Estimated by a model fitted to DFT

surrogate hybrid DFT (HSE06) gives Mg on C's site next to interstitial Co in 4H-SiC in P63mc an E_bind for Mg_C^+ + Co_i^+ → (Mg_C-Co_i)^2+ (positive if bound) of 1.19 eV. surrogate hybrid DFT (HSE06) predicts that Hf on La's site next to Sr on Al's site in rhombohedral LaAlO3 in R-3c has an E_bind for Hf_La^+ + Sr_Al^+ → (Hf_La-Sr_Al)^2+ (positive if bound) of 0.62 eV. ML-predicted hybrid DFT (HSE06) gives Na on In's site next to a vacancy of Ga in CuAu-I ordered InGaAs2 in P-4m2 (an ordered alloy) an E_bind for neutral pair from neutral constituents (positive if bound) of 1.06 eV. ML-hybrid DFT (HSE06) gives a defect pair of a Ga dopant on a S site and a Se dopant on a S site in 2H-molybdenum disulphide an E_bind for neutral pair from neutral constituents (positive if bound) of 0.09 eV.